According to ML-r²SCAN, Ga<sub>3</sub>Re/SiO<sub>2</sub> (remark: a learned potential made the glass; this method failed a lab check) has an effective work function of 4.15 eV.

According to ML-r²SCAN, the (0001) surface plane of CaZr<sub>3</sub>N<sub>4</sub> (P6<sub>3</sub>/mmc) has a surface energy per unit area of 1.64 J m⁻².

According to ML-r2SCAN with HSE06 band edges, F<sub>Se</sub> in Th<sub>2</sub>Se<sub>5</sub> (Pbcn) (remark: further charges may be stable) has a transition level ε(0/−1) measured from the VBM of 0.64 eV.

According to ML-r2SCAN with hybrid band edges, the GaN/LuN<sub>0.14</sub>O<sub>1.29</sub> interface (remark: a learned potential made the glass; this method failed a lab check) has a ΔE<sub>c</sub> (Lu<sub>1</sub>O<sub>1.29</sub>N<sub>0.14</sub> minus GaN) of 1.20 eV.